Surrogate-model predictions

Pm-3m ScRh3(100) on P63mc MgTe(11-20) by ML-estimated r2SCAN+rVV10 (remark: this method failed a lab check: work of separation) => work of separation W_sep 2 J m-2
fluorite-type NiSi2(110) with a tetragonal Ni3P(110) overlayer by ML-estimated r2SCAN+rVV10 => work of separation W_sep 2.5 J m-2
Pm-3m FeNi3(111) on P213 CoSi(110) by ML-estimated r2SCAN+rVV10 => work of separation W_sep 3.8 J m-2
hexagonal WS2(0001) with an orthorhombic PdGe(111) overlayer by ML-estimated r2SCAN+rVV10 (remark: this method failed a lab check: work of separation) => work of separation W_sep 0.7 J m-2
tetragonal NaMgAs(001) with a hexagonal YCu5(0001) overlayer by ML-estimated r2SCAN+rVV10 (remark: this method failed a lab check: work of separation) => work of separation W_sep 0.9 J m-2
rock-salt KF(100) with a fcc Pt(100) overlayer by ML-estimated r2SCAN+rVV10 (remark: this method failed a lab check: work of separation) => work of separation W_sep 0.4 J m-2
orthorhombic BaSiO3(001) with a tetragonal FeF2(101) overlayer by ML-estimated r2SCAN+rVV10 => work of separation W_sep 1 J m-2
rhombohedral BaTiF6(01-12) with a tetragonal VNi3(001) overlayer by ML-estimated r2SCAN+rVV10 (remark: this method failed a lab check: work of separation) => work of separation W_sep 1.1 J m-2
P-3m1 Ta2C(0001) on P63/mcm Hf5Ge3(0001) by ML-estimated r2SCAN+rVV10 => work of separation W_sep 4.4 J m-2
interface between Sr(111) and Ni2Si(100) by ML-estimated r2SCAN+rVV10 (remark: this method has passed no lab check, and failed one on pairs that react) => work of separation W_sep 2.5 J m-2
trigonal Li2CeP2(10-11) with a cubic YIr2(110) overlayer by ML-estimated r2SCAN+rVV10 (remark: this method failed a lab check: work of separation) => work of separation W_sep 2.6 J m-2
Th3P4-type Th3Sb4(110) with a cubic SrCl2(110) overlayer by ML-estimated r2SCAN+rVV10 => work of separation W_sep 0.6 J m-2
orthorhombic CaAg(001) with a fcc Au(111) overlayer by ML-estimated r2SCAN+rVV10 => work of separation W_sep 2.4 J m-2
orthorhombic CaZrO3(010) with a face-centered cubic Ag(100) overlayer by ML-estimated r2SCAN+rVV10 (remark: this method failed a lab check: work of separation) => work of separation W_sep 1 J m-2
R-3m HgIn(11-20) on Pnnm CaCl2(110) by ML-estimated r2SCAN+rVV10 (remark: this method failed a lab check: work of separation) => work of separation W_sep 0.3 J m-2
cubic CuI(100) with a cubic SrF2(110) overlayer by ML-estimated r2SCAN+rVV10 => work of separation W_sep 0.3 J m-2